1. hafnium nitride (100)/ML WSSe (S side down): ML-r²SCAN+rVV10 with HSE06 band edges (remark: this method failed a lab check) n-type SBH 0.37 eV